ML estimates for known or invented materials.

Rb2KFeF6 (Fm-3m), (111) surface, from the bulk band edges by ML-HSE → electron affinity 1.0 eV
hexagonal La3ZnScS7 (P63, No. 173), (10-10) facet, from the bulk band edges by ML-HSE → electron affinity 3.1 eV